Surrogate-model predictions

Calculations on tetragonal TaTe4(110) grown on tetragonal Hf3Ge2(100) with ML-r²SCAN+rVV10 yield a work of separation W_sep of 2 J/m^2. Calculations on cubic TiN(100) grown on cubic CdSe(110) with ML-r²SCAN+rVV10 (remark: this method failed a lab check: work of separation) yield a work of separation W_sep of 0.6 J/m^2. With ML-r²SCAN+rVV10, we obtain for W(111) (Im-3m) grown on rhombohedral NaInS2(10-14) (remark: this method failed a lab check: work of separation) a work of separation W_sep of 2.2 J/m^2. Calculations on P-3m1 Ta2C(0001) on Pm-3m NdCd(110) with ML-r²SCAN+rVV10 yield a work of separation W_sep of 3.1 J/m^2. With ML-r²SCAN+rVV10, we obtain for rhombohedral Ni3C(10-14) grown on cubic PbTe(100) (remark: this method failed a lab check: work of separation) a work of separation W_sep of 2 J/m^2. Calculations on Pnma Ir2Si(100) on Fm-3m CaF2(111) with ML-r²SCAN+rVV10 (remark: this method failed a lab check: work of separation) yield a work of separation W_sep of 0.4 J/m^2.